Machine-learning estimates, not calculations

Formula	Theory	Remark	Result
distrontium silicide (100) (Pnma) on boron(01-12) (R-3m)	ML-predicted r²SCAN+rVV10	-	ideal work of separation (W_sep) 2.34 J/m2
TaN-ended ditantalum nitride (11−21) with a lithium(110) overlayer	ML-predicted r²SCAN+rVV10	this method has passed no lab check, and failed one on pairs that react	separation work 2.24 J/m2